Estimated by a model fitted to DFT

When Ba on Ga's site next to S on O's site in β-Ga2O3 (C2/m) is calculated with ML-predicted hybrid DFT (HSE06), the binding energy (positive if they attract) (Ba_Ga(-1) + S_O(+4) → Ba_Ga–S_O(+3)) is 2.58 eV.
When a pair made of an interstitial beryllium atom and substitutional silicon on the aluminum site in alpha-aluminum oxide is calculated with surrogate hybrid DFT (HSE06), the binding energy (positive if they attract) (between neutral defects) is 1.91 eV.
We ran ML-estimated hybrid DFT (HSE06) on a pair made of an interstitial nitrogen atom and substitutional tin on the silicon site in 4H-silicon carbide and found that its binding energy (positive if they attract) (Sn_Si(0) + N_i(-1) → Sn_Si–N_i(-1)) is -0.04 eV.
When interstitial H next to interstitial Li in wurtzite GaN (P63mc) is calculated with surrogate hybrid DFT (HSE06), the binding energy (positive if they attract) (Fermi level at the conduction band's bottom) is 1.02 eV.
We ran estimated hybrid DFT (HSE06) on a pair made of substitutional lutetium on the hafnium site and substitutional lanthanum on the hafnium site in ferroelectric orthorhombic hafnia and found that its binding energy (positive if they attract) (La_Hf(+1) + Lu_Hf(0) → La_Hf–Lu_Hf(+1)) is 0.79 eV.